Machine-learning estimates, not calculations

According to ML-estimated HSE06, F on S's site next to interstitial Fe in zinc-blende ZnS (F-43m) (remark: shallow levels aren't counted) has a transition level above valence band (+2/+1) of 1.45 eV.
According to ML-predicted HSE06, a pair made of a Sr-on-Sn substitution and a Sb-on-Sn substitution in rutile tin(IV) oxide (P4_2/mnm, No. 136) (remark: shallow levels aren't counted) has a transition level above valence band (+2/+1) of 0.03 eV.